Task: estimate the ML model of the study of a defect (r2SCAN, against HSE06's band edges) result for a P$_{Si}$ center in BeCdSi$_2$As$_4$ in I-4, tetragonal (remark: further charges may be stable).
Answer: defect formation energy at mid-gap under the most favorable growth conditions 1.2 eV

Task: estimate the ML-r2SCAN+rVV10 with HSE06 band edges result for a Sn$_{Te}$ center in Cu$_2$CdGeTe$_2$Se$_2$ in Fmm2, orthorhombic (in the growth limit that most favours this defect) (remark: further charges may be stable).
Answer: formation energy with the Fermi level at midgap 1.6 eV

Task: estimate the ML-r2SCAN with HSE06 band edges result for a Dy$_{Cd}$ center in Cu$_2$CdSnSe$_2$S$_2$ in C2, monoclinic (in the growth limit that most favours this defect) (remark: further charges may be stable).
Answer: formation energy with the Fermi level at midgap 1.2 eV

Q: What does ML-r2SCAN with HSE06 band edges give for a F$_{S}$ center in zinc sulphide (ZnS) in P6$_3$mc, hexagonal (in the growth limit that most favours this defect) (remark: further charges may be stable)?
A: The formation energy with the Fermi level at midgap is 1.0 eV.

Q: What does ML-r2SCAN with HSE06 band edges give for a N$_{Al}$ center in zinc-blende aluminum nitride (in the growth limit that most favours this defect) (remark: further charges may be stable)?
A: The formation energy with the Fermi level at midgap is 8.4 eV.

Q: What does ML-r2SCAN with HSE06 band edges give for a Li$_{Sr}$ center in ordered Ba$_{0.25}$Sr$_{0.75}$F$_2$ in Pm-3m, cubic (in the growth limit that most favours this defect) (remark: further charges may be stable)?
A: The formation energy with the Fermi level at midgap is -0.3 eV.

Q: What does ML-r2SCAN with HSE06 band edges give for Bi vacancy in Bi2O2(SeO4) in C2/c (in the growth that favours it most) (remark: further charges may be stable)?
A: The formation energy with the Fermi level at midgap is 2.0 eV.

Task: estimate the ML model of the study of a defect (r2SCAN, against HSE06's band edges) result for a P$_{i}$ center in Ag$_2$CdSnTe$_4$ in I-42m, tetragonal (remark: further charges may be stable).
Answer: defect formation energy at mid-gap under the most favorable growth conditions 2.1 eV

Q: What does an ML model of the study of a defect (r2SCAN, against HSE06's band edges) give for W on Ta's site in ScTaO4 in P2/c (remark: further charges may be stable)?
A: The defect formation energy at mid-gap under the most favorable growth conditions is -0.6 eV.

Q: What does ML-r2SCAN with HSE06 band edges give for a La$_{Ca}$ center in CaAlO(BO$_3$) in Ccc2, orthorhombic (in the growth limit that most favours this defect) (remark: further charges may be stable)?
A: The formation energy with the Fermi level at midgap is -0.5 eV.

Q: What does ML-r2SCAN+rVV10 with HSE06 band edges give for a K$_{Ba}$ center in BaYAgTe$_3$ in Cmcm, orthorhombic (in the growth limit that most favours this defect) (remark: further charges may be stable)?
A: The formation energy with the Fermi level at midgap is -0.3 eV.

Task: estimate the ML-r2SCAN with HSE06 band edges result for a V$_{Mn}$ center in KY$_7$MnSe$_3$O$_{19}$ in P-1, triclinic (in the growth limit that most favours this defect) (remark: further charges may be stable).
Answer: formation energy with the Fermi level at midgap 0.0 eV